{"formula": "SrRu", "sg": "C2, monoclinic", "xc": "ML-GGA-PBEsol", "K_0 [GPa]": 40.6}
{"formula": "C12H6HfN2O4", "sg": "C2/c", "xc": "ML-r2SCAN+rVV10", "E_form [eV/atom]": -0.50}
{"formula": "Zr5Al3N", "sg": "P6_3/mcm, hexagonal", "case": "(Al_Zr + Zr_Al) defect complex, charge: 0", "xc": "ML-r²SCAN", "formation energy of a close antisite pair [eV]": 1.76}
{"formula": "TbRhSi3", "sg": "I4mm, tetragonal", "xc": "ML-r²SCAN", "E_form [eV/atom]": -0.82}
{"formula": "GeS(001) [Pnma] grown on Ba2ZnN2(001) [I4/mmm]", "xc": "ML-r2SCAN+rVV10 with HSE06 band edges", "valence band discontinuity ΔE_v (positive if higher in GeS) [eV]": -0.81}
{"formula": "Ga12Ge16Sb15Te57 glass", "xc": "ML-r2SCAN with HSE06's shift", "remark": "a learned potential made the glass; this method failed a lab check", "predicted Tauc optical gap [eV]": 0.64}
{"formula": "glassy B17Cu70Si13", "xc": "ML-r²SCAN", "remark": "a learned potential made the glass", "mass density ρ_m [g/cm^3]": 7.47}
{"formula": "BaTi/a-HfO2", "xc": "ML-r²SCAN", "remark": "a learned potential made the glass", "unrelaxed interfacial separation energy per unit area [J/m^2]": 2.63}
{"formula": "Zn0.1875Cd0.8125Se–In0.0625Al0.5625Ga0.375As0.4375Sb0.5625 heterointerface, coherently strained to (001)-oriented InP", "xc": "ML-HSE06+SOC", "remark": "this method failed a lab check", "conduction band discontinuity ΔE_c (positive if higher in In0.0625Al0.5625Ga0.375As0.4375Sb0.5625) [eV]": 1.07}
{"formula": "YRu2", "sg": "P6_3/mmc, hexagonal", "xc": "ML-r²SCAN", "bare plasma frequency ω_pl [eV]": 3.86}
{"formula": "Sn in the Au matrix (T = 400 K)", "xc": "ML-r²SCAN", "ΔG_seg at grain boundaries [eV]": -0.36}
{"formula": "YOF(0001) [R-3m] grown on GeAsSe(001) [Pnna]", "xc": "ML-r2SCAN+rVV10 with HSE06 band edges", "valence band discontinuity ΔE_v (positive if higher in YOF) [eV]": -1.28}
{"formula": "FeZnP2", "sg": "P63/mmc", "case": "(10-12) surface", "xc": "an ML model of the study of adsorption in HSE06 (starting from r2SCAN+rVV10's structures)", "HSE06 adsorption energy of CO [eV]": -0.93}
{"formula": "TiSi2(010) [Cmcm]/Al2O3(100) [C2/m] interface", "xc": "ML-r2SCAN+rVV10 with HSE06 band edges", "remark": "this method failed a lab check", "n-type barrier height [eV]": 1.60}
{"formula": "Te in Ru at 750 K", "xc": "ML-r²SCAN", "ΔG_seg at grain boundaries [eV]": -1.00}
{"formula": "ordered CdSe0.5S0.5 (101) surface", "sg": "I-42d, tetragonal", "xc": "ML-r²SCAN", "γ_surf [J/m^2]": 0.52}
{"formula": "GaGe3N5", "sg": "P6_3/m, hexagonal", "xc": "ML-r²SCAN", "rigidity modulus [GPa]": 83}
{"formula": "Ti2FeNiSb2", "sg": "I-42d, tetragonal", "case": "H interstitial defect", "xc": "ML-HSE", "remark": "further charges may be stable", "E(+/0) - E_VBM [eV]": 1.05}
{"formula": "Rb2Ge2Se3 (010) surface", "sg": "C2/m, monoclinic", "xc": "ML-r2SCAN+rVV10", "γ_surf [J/m^2]": 0.27}
{"formula": "MnRu4In3", "sg": "P4/mmm", "xc": "ML-r²SCAN", "E_form [eV/atom]": -0.04}
{"formula": "Al(110) [Fm-3m]/ZrO2(100) [Pca2_1] interface", "xc": "ML-r2SCAN+rVV10 with HSE06 band edges", "remark": "this method failed a lab check", "n-type barrier height [eV]": 0.99}
{"formula": "PtSn5Al6", "sg": "Immm, orthorhombic", "xc": "ML-r²SCAN", "bare plasma frequency ω_pl [eV]": 6.65}
{"formula": "Sn0.48Ta0.44Ga0.08O2.18 glass", "xc": "ML-r2SCAN+rVV10", "remark": "a learned potential made the glass", "energy of formation ΔE_f [eV/atom]": -2.37}
{"formula": "Pt6Cu2Zn", "sg": "P-31m", "case": "(2-1-12) surface", "xc": "ML-r²SCAN", "work function [eV]": 5.32}